1. Mg8Mn8S3O21 [Pnma]: ML-r²SCAN+U, with HSE06's ε∞ total (electronic + ionic) dielectric constant 10.1
2. Al2AsP [R3m, rhombohedral]: ML-r²SCAN and r²SCAN+rVV10 total (electronic + ionic) dielectric constant 9.9
3. PdIrK8O8 [Cm, monoclinic]: ML-r²SCAN and HSE06 total (electronic + ionic) dielectric constant 8.4
4. Ga8MgCa6O19 [P21, monoclinic]: ML-r2SCAN meta-GGA total (electronic + ionic) dielectric constant 10.9
5. CdC5ONH5Cl2 [C2/c, monoclinic]: ML-r2SCAN meta-GGA total (electronic + ionic) dielectric constant 5.34
6. EuLi2GeSe4 [I-42m, tetragonal]: ML-HSE06 hybrid DFT total (electronic + ionic) dielectric constant 10.5
7. SrLaBO5 [P1]: ML-r2SCAN meta-GGA total (electronic + ionic) dielectric constant 11.3
8. BeMgS2 [Pmn21, orthorhombic]: ML-r²SCAN and r²SCAN+rVV10 total (electronic + ionic) dielectric constant 7.2
9. In3TlLa8N12 [I212121, orthorhombic]: ML-r2SCAN meta-GGA total (electronic + ionic) dielectric constant 44.7
10. Al2Ba3O6 [I4/mmm, tetragonal]: ML-r2SCAN meta-GGA total (electronic + ionic) dielectric constant 15.5
11. CsTiO5As [P212121, orthorhombic]: ML-r²SCAN+U and HSE06 total (electronic + ionic) dielectric constant 10.3
12. Sr2Fe2O5 [Ima2]: ML-r²SCAN+U, with HSE06's ε∞ total (electronic + ionic) dielectric constant 18.1
13. scandium dioxide [Immm, orthorhombic]: ML-r²SCAN+U and HSE06 total (electronic + ionic) dielectric constant 11.9
14. silver thiophosphate [I-42m, tetragonal]: ML-r2SCAN meta-GGA total (electronic + ionic) dielectric constant 10.1
15. Sr2ZnZrS5 [P21/c]: ML-r²SCAN and r²SCAN+rVV10 total (electronic + ionic) dielectric constant 25.7
16. Mn2CaF10 [C2, monoclinic]: ML-r²SCAN+U and HSE06 total (electronic + ionic) dielectric constant 5.28
17. Zr2AlMnO5N [P1, triclinic]: ML-r²SCAN+U, with HSE06's ε∞ total (electronic + ionic) dielectric constant 19.0
18. FeMg2Na3O6 [C2/m, monoclinic]: ML-r²SCAN+U, with HSE06's ε∞ total (electronic + ionic) dielectric constant 10.3
19. SnLa2SrO6 [R-3, rhombohedral]: ML-r2SCAN meta-GGA total (electronic + ionic) dielectric constant 25.5
20. PoTe3O12 [R-3, rhombohedral]: ML-r2SCAN meta-GGA total (electronic + ionic) dielectric constant 16.5
21. TiCrO2N [Cc, monoclinic]: ML-r2SCAN meta-GGA total (electronic + ionic) dielectric constant 26.8
22. Rb3AgS2 [Ibam]: ML-r2SCAN meta-GGA total (electronic + ionic) dielectric constant 6.9
23. Sr3AlO4F [I4/mcm]: ML-r2SCAN meta-GGA total (electronic + ionic) dielectric constant 18.4
24. NaCO2 [Imm2, orthorhombic]: ML-r2SCAN meta-GGA total (electronic + ionic) dielectric constant 4.75